SrCa2Pb4S7 (P1) by ML-HSE06 => estimated E_gap 2.2 eV
La3AlSrS7 (P63) by ML-HSE06 => estimated E_gap 3.3 eV
Cd₂Na₃O₆Os (C2/m) by ML-HSE06 => estimated E_gap 2.5 eV
CrNaO₄Ti (Pmmn) by ML-HSE06 => estimated E_gap 3.8 eV